Properties predicted by machine learning for known or invented materials.

Sc2CrMn9 (P4/mmm) was studied in ML-r²SCAN, where its reflectance (λ = 450 nm) equals 42 %.
Within ML-r²SCAN, VNi2Pt (P4/mmm) is found to have a reflectance (λ = 450 nm) of 68 %.
Within ML-r²SCAN, LaY2Ge3Pd6 (P-6) is found to have a reflectance (λ = 450 nm) of 45 %.
Within ML-r²SCAN, intermetallic Sr3MgPd (Cm) is found to have a reflectance (λ = 450 nm) of 50 %.